These calculated values have been blurred a little, so none is exact

[approximate r2SCAN] WSe2 (P63/mmc), Ca migration by the interstitial mechanism, bulk 2H, charge +2 (remark: r2SCAN's barrier changed by -0.26 eV from the smaller supercell to the larger, so it may not be converged in the cell's size): energy barrier for diffusion (excluding formation) (within the (0 0 1) plane) = 1.55 eV
[approximate HSE06] baddeleyite (ZrO2), complex of Mg in place of one Zr atom and a Mg atom occupying a Zr site (remark: the host may rearrange around Mg_Zr–Mg_Zr(-1)): -1/-2 thermodynamic level below the CBM = 3.15 eV
[approximate HSE06] m-HfO2, C on O's site next to W on Hf's site (remark: C_O–W_Hf can rearrange into a lower defect): association energy for C_O(-2) + W_Hf(+1) → C_O–W_Hf(-1) = 2.34 eV
[approximate HSE06] rock-salt MgO, nearest-neighbor pair of scandium on the magnesium site and gallium replacing a magnesium atom: association energy for Ga_Mg(+1) + Sc_Mg(+1) → Ga_Mg–Sc_Mg(+2) = -0.66 eV
[approximate HSE06] wurtzite ZnO, complex of an Al_Zn substitution and a H_i interstitial: binding energy (positive if they attract) (Fermi level at the conduction band's bottom) = -0.69 eV
[approximate r2SCAN] In2O3 (Ia-3), +5 state of the Sb interstitial, bixbyite (remark: In r2SCAN a form with the displaced host atom further from the guest, or the host further rearranged, lies up to 1.4 eV below the lowest compact form): activation energy for migration (in all three dimensions) = 2.14 eV
[approximate HSE06] zinc-blende ZnS, Ag on Zn's site next to a vacancy of Zn (remark: Ag_Zn–v_Zn can rearrange into a lower defect): transition level below conduction band (-1/-2) = 1.58 eV
[approximate HSE06] α-Al2O3 (R-3c), Ga_Al substitution beside carbon at an aluminum site: transition level for +2/+1 relative to the VBM = 0.42 eV
[approximate HSE06] α-GaN, Li_Ga-V_N pair: reaction energy gain for Li_Ga(0) + v_N(+1) → Li_Ga–v_N(+1) = 2.83 eV
[approximate HSE06] diamond (C), As at a site normally held by C adjacent to As at a site normally held by C (remark: As_C–As_C(-1) has rearranged away from the named sites; the host may rearrange around As_C–As_C(-1); As_C–As_C(-1) may not be converged): binding energy (positive if they attract) (As_C(0) + As_C(0) + e⁻ → As_C–As_C(-1)) = 2.14 eV
[approximate HSE06] anatase (TiO2), complex of F at an O site and F on the O site: binding energy when E_F lies at mid-gap = -0.43 eV
[approximate HSE06] beta-Ga2O3, Ca_Ga-V_Ga pair (remark: Ca_Ga–v_Ga(+3) can rearrange into a lower defect; the host may rearrange around Ca_Ga–v_Ga(+3); Ca_Ga–v_Ga(0) can rearrange into a lower defect; Ca_Ga–v_Ga can rearrange into a lower defect): transition level for +3/0 relative to the VBM = 0.76 eV
[approximate r2SCAN] HfSiO4 (I41/amd), In in interstitial configuration, q = +1, zircon-type: activation energy for migration (along [0 0 1]) = 0.73 eV
[approximate HSE06] silicon, indium atom occupying a silicon site beside gallium replacing a silicon atom: transition level for 0/-1 relative to the VBM = 0.69 eV
[approximate HSE06] beta-Si3N4, nearest-neighbor pair of a H_i interstitial and a B_Si substitution: pair binding energy for a Fermi level at the valence band's top = 0.29 eV
[approximate HSE06] HfZrO4 (Pc), Al on Hf's site next to Ta on Hf's site, an ordered alloy: -1/-2 level below the conduction band minimum = 0.44 eV
[approximate HSE06] InGaZnO4 (P2/m), Si substituting for Ga beside N in place of one O atom, an ordered alloy: ε(+1/0) referenced to the valence band edge = 1.12 eV
[approximate HSE06] litharge-type SnO, Ga on Sn's site next to a vacancy of Sn: binding energy (positive if they attract) (Fermi level at mid-gap) = 0.45 eV
[approximate r2SCAN] zinc-blende GaSb, H(i) carrying total charge +1: energy barrier for diffusion (excluding formation) (in all three dimensions) = 0.52 eV
[approximate r2SCAN] wurtzite BeO, In interstitial, q = +3 (remark: In r2SCAN a form with the displaced host atom further from the guest, or the host further rearranged, lies up to 0.2 eV below the lowest compact form): rate-limiting migration barrier (within the (0 0 1) plane) = 2.4 eV
[approximate HSE06] α-quartz SiO2 (P3221), complex of C on the Si site and a Cu atom at an interstitial site (remark: C_Si–Cu_i can rearrange into a lower defect): binding energy of the pair in charge state +1 = 0.24 eV
[approximate HSE06] quartz-type GeO2, Si substituting for Ge paired with an empty Ge lattice site at nearest-neighbour distance (remark: Si_Ge–v_Ge(-4) may not be converged; Si_Ge–v_Ge can rearrange into a lower defect; v_Ge(-4) may not be converged; v_Ge can rearrange into a lower defect): Fermi-level-dependent binding energy at the conduction band's bottom = -0.29 eV
[approximate r2SCAN] WC-type TaN, Ni_Ta-V_Ta pair: migration enthalpy (within the (0 0 1) plane) = 2.38 eV
[approximate HSE06] 4H-SiC (P63mc), nearest-neighbor pair of Cl at a C site and As at a Si site: ε(0/-1) above the valence band maximum = 3.45 eV